Values estimated by a neural network for materials that may not exist:

ML-r2SCAN+rVV10 run on pyrochlore bismuth iridate (111)/hexagonal CaIn₂P₂(0001) junction (remark: this method failed a lab check) finished: work of separation = 2.07 J/m²